Within ML-r2SCAN, LaNi3Ga9 (C2/m) is found to have an absorption of a small sphere in water (400 to 700 nm) of 11.3 μm²/μm³.
Al₂In₆Ni₃Au (P4/nmm) was studied in ML-r2SCAN, where its absorption of a small sphere in water (400 to 700 nm) equals 12.2 μm²/μm³.
AgAu₄ZnAl₂ (C2/m) was studied in ML-r2SCAN, where its absorption of a small sphere in water (400 to 700 nm) equals 13.0 μm²/μm³.
Ca₂Zn₁₅Ag₂ (R-3m) was studied in ML-r2SCAN, where its absorption of a small sphere in water (400 to 700 nm) equals 11.8 μm²/μm³.
Within ML-r2SCAN, Sc₃Ir₂Zn₇ (R-3m) is found to have an absorption of a small sphere in water (400 to 700 nm) of 19.2 μm²/μm³.
Within ML-r2SCAN, MgTiAl₂ (P4/mmm) is found to have an absorption of a small sphere in water (400 to 700 nm) of 13.3 μm²/μm³.
Within ML-r2SCAN+rVV10, Y₅Al₂Te₂ (Cmce) is found to have an absorption of a small sphere in water (400 to 700 nm) of 21.5 μm²/μm³.
ErPtGe₂ (Immm) was studied in ML-r2SCAN, where its absorption of a small sphere in water (400 to 700 nm) equals 12.2 μm²/μm³.
Within ML-r2SCAN, Ti2PtRh (P4/mmm) is found to have an absorption of a small sphere in water (400 to 700 nm) of 12.5 μm²/μm³.
Within ML-r2SCAN, Sc2ZrZn2 (P4/mbm) is found to have an absorption of a small sphere in water (400 to 700 nm) of 23.9 μm²/μm³.
Within ML-r2SCAN, Ba3Zn3Ge2 (Cmcm) is found to have an absorption of a small sphere in water (400 to 700 nm) of 18.2 μm²/μm³.
Within ML-r2SCAN, SrLaAgZn (F-43m) is found to have an absorption of a small sphere in water (400 to 700 nm) of 31.8 μm²/μm³.
Nd₂Ni₇N₄ (Pmn2₁) was studied in ML-r2SCAN, where its absorption of a small sphere in water (400 to 700 nm) equals 18.3 μm²/μm³.
Within ML-r2SCAN, Y₂PdGa₁₆ (R3m) is found to have an absorption of a small sphere in water (400 to 700 nm) of 7.89 μm²/μm³.
Ir₆PtIn₂ (C2/m) was studied in ML-r2SCAN, where its absorption of a small sphere in water (400 to 700 nm) equals 10.9 μm²/μm³.
TaNiRhPd (Pmmm) was studied in ML-r2SCAN, where its absorption of a small sphere in water (400 to 700 nm) equals 6.47 μm²/μm³.